Estimates for ideal, clean interfaces

GaAs(100)/InP(100) junction
functional: ML-predicted r²SCAN+rVV10
work of separation: 2.37 J/m²